Rough figures, taken from calculations and perturbed at random.

The approximate r2SCAN with HSE06 band edges data give the hole barrier for TaB2/CdSe(000-1) (remark: this method failed a lab check: a barrier's change between two contacts on one III–V crystal; this method failed a lab check: a barrier's change between two nitrides or other such compounds on Si or Ge) as 0.77 eV.
Evaluating the hole barrier for the largely disordered La3Mo–a-HfSiO4 interface, with 2 interfacial O atoms per nm² (remark: a learned potential made the glass; doubtful) with approximate r2SCAN with HSE06 band edges gives about 4.8 eV.
Checked the approximate r2SCAN+rVV10 with HSE06 band edges hole barrier for a hexagonal Cr2AlC(0001) contact to perovskite YScO3(110) (remark: this method failed a lab check: a barrier's change between two metals on one substrate) and got 4.25 eV.
[approximate r2SCAN+rVV10 with HSE06 band edges] The hole barrier for Pm-3n V3Sn(100) on Pnma Ca2Ge(001) (remark: this method failed a lab check: a barrier's change between two metals on one substrate) is about 0.19 eV.
Question: For the Sc3Ti–a-HfSiO4 interface (remark: a learned potential made the glass; doubtful), what is the hole barrier in approximate r2SCAN with HSE06 band edges? Answer: 5.4 eV.
In the approximate r2SCAN with HSE06 band edges description of Ti3Cu4/AlP(110) (remark: this method failed its lab check), the hole barrier is 2.4 eV.
Within approximate r2SCAN+rVV10 with HSE06 band edges, the hole barrier for an orthorhombic CuTe(001) contact to cubic CaF2(111) (remark: this method failed a lab check: a barrier's change between two metals on one substrate) comes to about 4.7 eV.
The approximate r2SCAN with HSE06 band edges prediction for the hole barrier of the RuW–a-SiO2 interface (remark: a learned potential made the glass; doubtful) is about 5.0 eV.
The value we adopt for the approximate r2SCAN+rVV10 with HSE06 band edges hole barrier of I-4 Ni3P(110) on Pm-3m K3AuO(110) (remark: this method failed a lab check: a barrier's change between two metals on one substrate) is about 0.4 eV.
